Output of a DFT surrogate for possibly hypothetical materials (not first-principles results):

ML α-In$_{2}$Se$_{3}$ (tetrahedral In down)/As (01-12) / ML-r2SCAN+rVV10 with HSE06 band edges (remark: this method failed a lab check) / Schottky barrier height for electrons 0.5 eV
ML SnS/Mo (110) / ML-r2SCAN+rVV10 with HSE06 band edges (remark: this method failed a lab check) / Schottky barrier height for electrons 0.9 eV
monolayer PtS2 on 1T-TaS2 / ML-r2SCAN+rVV10 with HSE06 band edges (remark: this method failed a lab check) / Schottky barrier height for electrons 1.0 eV
ML SnS/NbN (100) / ML-r2SCAN+rVV10 with HSE06 band edges (remark: this method failed a lab check) / Schottky barrier height for electrons 0.5 eV
ML Bi$_{2}$Te$_{3}$/Mg (10-10) / ML-r2SCAN+rVV10 with HSE06 band edges (remark: this method failed a lab check) / Schottky barrier height for electrons -0.9 eV
ML h-BN/Pd (110) / ML-r2SCAN+rVV10 with HSE06 band edges (remark: this method failed a lab check) / Schottky barrier height for electrons 2.7 eV
ML MoSe$_{2}$/TiN (100) / ML-r2SCAN+rVV10 with HSE06 band edges (remark: this method failed a lab check) / Schottky barrier height for electrons 0.2 eV
ML antimonene/Ni (100) / ML-r2SCAN+rVV10 with HSE06 band edges (remark: this method failed a lab check) / Schottky barrier height for electrons 0.9 eV
ML GaSe/Rh (111) / ML-r2SCAN+rVV10 with HSE06 band edges (remark: this method failed a lab check) / Schottky barrier height for electrons 1.1 eV
ML Sb$_{2}$Te$_{3}$/Sn (100) / ML-r2SCAN+rVV10 with HSE06 band edges (remark: this method failed a lab check) / Schottky barrier height for electrons -0.1 eV
ML InSe/Bi (01-12) / ML-r2SCAN+rVV10 with HSE06 band edges (remark: this method failed a lab check) / Schottky barrier height for electrons 0.2 eV
ML MoSe$_{2}$/VS$_{2}$ / ML-r2SCAN+rVV10 with HSE06 band edges (remark: this method failed a lab check) / Schottky barrier height for electrons 1.5 eV
monolayer WSSe (Se side down) on In(001) / ML-r2SCAN+rVV10 with HSE06 band edges (remark: this method failed a lab check) / Schottky barrier height for electrons 0.8 eV
ML SnS$_{2}$/Pt (110) / ML-r2SCAN+rVV10 with HSE06 band edges (remark: this method failed a lab check) / Schottky barrier height for electrons 0.3 eV
ML GeSe/Pd (100) / ML-r2SCAN+rVV10 with HSE06 band edges (remark: this method failed a lab check) / Schottky barrier height for electrons 0.8 eV
ML ZrS$_{3}$/VS$_{2}$ / ML-r2SCAN+rVV10 with HSE06 band edges (remark: this method failed a lab check) / Schottky barrier height for electrons 0.9 eV
ML GaTe/CuZn (110) / ML-r2SCAN+rVV10 with HSE06 band edges (remark: this method failed a lab check) / Schottky barrier height for electrons 0.6 eV
monolayer α-In2Se3 (octahedral In down) on PtTe2 / ML-r2SCAN+rVV10 with HSE06 band edges (remark: this method failed a lab check) / Schottky barrier height for electrons -0.4 eV
ML ZrNCl/Rh (110) / ML-r2SCAN+rVV10 with HSE06 band edges (remark: this method failed a lab check) / Schottky barrier height for electrons 0.1 eV
monolayer Bi2Se3 on V(110) / ML-r2SCAN+rVV10 with HSE06 band edges (remark: this method failed a lab check) / Schottky barrier height for electrons -0.4 eV
ML PtS$_{2}$/RuO$_{2}$ (110) / ML-r2SCAN+rVV10 with HSE06 band edges (remark: this method failed a lab check) / Schottky barrier height for electrons 1.3 eV
ML antimonene/PdBi$_{2}$ / ML-r2SCAN+rVV10 with HSE06 band edges (remark: this method failed a lab check) / Schottky barrier height for electrons 0.6 eV
ML MoSi$_{2}$N$_{4}$/TiSe$_{2}$ / ML-r2SCAN+rVV10 with HSE06 band edges (remark: this method failed a lab check) / Schottky barrier height for electrons 1.8 eV
ML PtS$_{2}$/Td-MoTe$_{2}$ / ML-r2SCAN+rVV10 with HSE06 band edges (remark: this method failed a lab check) / Schottky barrier height for electrons 0.7 eV
ML GaS/MoSi$_{2}$ (110) / ML-r2SCAN+rVV10 with HSE06 band edges (remark: this method failed a lab check) / Schottky barrier height for electrons 0.5 eV
ML MoS$_{2}$/TiN (100) / ML-r2SCAN+rVV10 with HSE06 band edges (remark: this method failed a lab check) / Schottky barrier height for electrons 0.1 eV
ML BiOCl/NiSi$_{2}$ (111) / ML-r2SCAN+rVV10 with HSE06 band edges (remark: this method failed a lab check) / Schottky barrier height for electrons -0.1 eV
ML BiOCl/Cd (0001) / ML-r2SCAN+rVV10 with HSE06 band edges (remark: this method failed a lab check) / Schottky barrier height for electrons -0.4 eV
ML WS$_{2}$/Y (10-10) / ML-r2SCAN+rVV10 with HSE06 band edges (remark: this method failed a lab check) / Schottky barrier height for electrons 0.6 eV
ML ZrNCl/PdTe$_{2}$ / ML-r2SCAN+rVV10 with HSE06 band edges (remark: this method failed a lab check) / Schottky barrier height for electrons 0.3 eV
ML HfS$_{2}$/HfTe$_{2}$ / ML-r2SCAN+rVV10 with HSE06 band edges (remark: this method failed a lab check) / Schottky barrier height for electrons 0.3 eV
monolayer WS2 on HfN(100) / ML-r2SCAN+rVV10 with HSE06 band edges (remark: this method failed a lab check) / Schottky barrier height for electrons 0.3 eV